Machine-learning estimates, not calculations

film of Ti (0001) [P63/mmc] on RbLuS2 (0001) [R-3m]
functional: estimated r2SCAN+rVV10
remark: this method failed a lab check: work of separation
work per unit area to separate the interface into two free surfaces: 0.3 J m-2

film of MgAg (110) [Pm-3m] on InGaSb2 (001) [P-4m2] [zincblende (100)]
functional: estimated r2SCAN+rVV10
remark: this method failed a lab check: work of separation
work per unit area to separate the interface into two free surfaces: 1.1 J m-2

film of Sr2NI (10-14) [R-3m] on CsBr (110) [Pm-3m]
functional: estimated r2SCAN+rVV10
work per unit area to separate the interface into two free surfaces: 0.3 J m-2

film of Ir3Si4 (100) [Pnma] on SnO2 (101) [P42/mnm]
functional: estimated r2SCAN+rVV10
remark: this method failed a lab check: work of separation
work per unit area to separate the interface into two free surfaces: 3.1 J m-2

film of Ti5Se4 (110) [I4/m] on LaLuO3 (100) [Pnma]
functional: estimated r2SCAN+rVV10
remark: this method failed a lab check: work of separation
work per unit area to separate the interface into two free surfaces: 1.3 J m-2

P21/c Pd7Se2(100) on P42/mnm RuO2(101)
functional: estimated r2SCAN+rVV10
work per unit area to separate the interface into two free surfaces: 1.6 J m-2

film of TiAl (001) [P4/mmm] on Y5Ge3 (0001) [P63/mcm]
functional: estimated r2SCAN+rVV10
work per unit area to separate the interface into two free surfaces: 3 J m-2

film of Li (111) [Im-3m] on LiZn (110) [Fd-3m]
functional: estimated r2SCAN+rVV10
work per unit area to separate the interface into two free surfaces: 1.3 J m-2

P63/mmc Li3P(10-10) on Fd-3m C(111)
functional: estimated r2SCAN+rVV10
work per unit area to separate the interface into two free surfaces: 1.8 J m-2

La (001)/TiAl-terminated Ti3AlC (001)
functional: estimated r2SCAN+rVV10
remark: this method has passed no lab check, and failed one on pairs that react
reversible work per unit area to separate the interface into two free surfaces: 2 J m-2

film of GdGaO3 (001) [Pnma] on CdF2 (110) [Fm-3m]
functional: estimated r2SCAN+rVV10
work per unit area to separate the interface into two free surfaces: 1.8 J m-2

P63/mmc V2AlC(0001) on P6/mmm TiB2(10-11)
functional: estimated r2SCAN+rVV10
work per unit area to separate the interface into two free surfaces: 4.9 J m-2